Estimates, from a fitted model

# ML-estimated enthalpy of formation [eV/atom]; ML-estimated melting temperature T_m [K]
bismuth selenochloride -0.67, 804
dysprosium indate -2.9, 2344
AgBrF3 -1.0, 461
CsPb0.49Sn0.51I3 -1.1, 787
HfAl1.24Mg1.76 -0.24, 1355
Ca2Sc6Cd3O14 -3.2, 2071
KHgBr4 -1.1, 532
SmOs2 -0.21, 2324